Estimates for ideal, clean interfaces

Crystal & Functional & Remark & Interfacial work of separation [J m⁻²] \\
\hline
TiB$_{2}$(0001)/NaN$_{3}$(01-12) interface & estimated r2SCAN+rVV10 & this method failed a lab check: work of separation & 1.29 \\
P63/mcm Zr5Al3C(0001) on R3m InSe(0001) & estimated r2SCAN+rVV10 & this method failed a lab check: work of separation & 1.74 \\
Cmc21 BaZnF4(010) on Pnma LaInO3(100) & estimated r2SCAN+rVV10 & - & 1.02 \\
Im-3m W(110) on P-3m1 CaI2(0001) & estimated r2SCAN+rVV10 & this method failed a lab check: work of separation & 0.26 \\
Pd$_{3}$Sn(100)/CoGa$_{3}$(001) interface & estimated r2SCAN+rVV10 & - & 4 \\
Sc(0001) on RhSi(001) (FeSi structure) & estimated r2SCAN+rVV10 & this method has passed no lab check, and failed one on pairs that react & 3.75 \\
TlCl(100)/Ca$_{3}$Ti$_{2}$O$_{7}$(100) interface & estimated r2SCAN+rVV10 & - & 0.43 \\
P4/nmm TaMoN(001) on F-43m CdTe(100) & estimated r2SCAN+rVV10 & this method failed a lab check: work of separation & 0.65 \\
YPd$_{3}$(100)/YbHg(100) interface & estimated r2SCAN+rVV10 & - & 3.21 \\
P-6m2 ZrTe(10-11) on Pnnm CrB4(001) & estimated r2SCAN+rVV10 & - & 3 \\
Cu(100)/LaMg$_{2}$(111) interface & estimated r2SCAN+rVV10 & - & 2.44 \\
NiMnSb(110)/InGaO$_{3}$(0001) interface & estimated r2SCAN+rVV10 & this method failed a lab check: work of separation & 1.84 \\
InTe(100)/LiO(10-12) interface & estimated r2SCAN+rVV10 & this method failed a lab check: work of separation & 0.89 \\
MnTiO$_{3}$(0001)/Li$_{3}$As(10-10) interface & estimated r2SCAN+rVV10 & - & 1.24 \\
SrCaSi(100)/MgTe(10-10) interface & estimated r2SCAN+rVV10 & - & 0.93 \\
Ta$_{2}$C(01-11)/PtGeSe(010) interface & estimated r2SCAN+rVV10 & this method failed a lab check: work of separation & 2.04 \\
WB(001)/LaSe(100) interface & estimated r2SCAN+rVV10 & - & 2.08 \\
CaWO$_{4}$(112)/Sr$_{3}$GaN$_{3}$(0001) interface & estimated r2SCAN+rVV10 & - & 0.85 \\
rhombohedral LaAlO$_{3}$(01-12)/SiS$_{2}$(010) interface & estimated r2SCAN+rVV10 & - & 0.32 \\
YB$_{6}$(110)/LaRhO$_{3}$(100) interface & estimated r2SCAN+rVV10 & this method failed a lab check: work of separation & 3.88 \\
Mo$_{5}$Ge$_{3}$(110)/Pd(110) interface & estimated r2SCAN+rVV10 & - & 4.06 \\
TiSi(210)/Fe$_{2}$O$_{3}$(10-11) interface & estimated r2SCAN+rVV10 & this method failed a lab check: work of separation & 2.28 \\
HfGe$_{2}$(010)/TmIn$_{3}$(110) interface & estimated r2SCAN+rVV10 & - & 2.04 \\
TmIn$_{3}$(110)/KLaO$_{2}$(0001) interface & estimated r2SCAN+rVV10 & this method failed a lab check: work of separation & 0.45 \\
TaTe$_{2}$(20-1)/SnTe(110) interface & estimated r2SCAN+rVV10 & this method failed a lab check: work of separation & 0.38 \\
Zr$_{3}$Si(100)/ZnGa$_{2}$S$_{4}$(100) interface & estimated r2SCAN+rVV10 & this method failed a lab check: work of separation & 2.36 \\
ScAl$_{3}$(110)/TiSe(10-10) interface & estimated r2SCAN+rVV10 & - & 1.46 \\
Fm-3m Ni(110) on R32 Ni3Se2(01-12) & estimated r2SCAN+rVV10 & - & 3.4 \\
Th(100)/MgV$_{2}$O$_{6}$(10-1) interface & estimated r2SCAN+rVV10 & this method failed a lab check: work of separation & 3.63 \\
NbRu(101)/CdTe(111)B interface & estimated r2SCAN+rVV10 & this method failed a lab check: work of separation & 1.98 \\
TaC(100)/Dy(0001) interface & estimated r2SCAN+rVV10 & - & 2.84 \\
P-62m Pd2Si(10-10) on P3121 BeF2(10-11) & estimated r2SCAN+rVV10 & this method failed a lab check: work of separation & 0.51 \\